Surrogate-model predictions

At the ML-estimated r²SCAN+rVV10 level, trigonal Sb<sub>2</sub>Te(0001) deposited on rhombohedral Bi<sub>2</sub>Te<sub>3</sub>(0001) (remark: this method failed a lab check: work of separation) shows a work per unit area to separate the interface into two free surfaces of 0.37 J/m2.
According to ML-estimated r²SCAN+rVV10, hexagonal Sc<sub>2</sub>O<sub>2</sub>S(0001) deposited on 4H SiC(0001)A has a work per unit area to separate the interface into two free surfaces of 3.87 J/m2.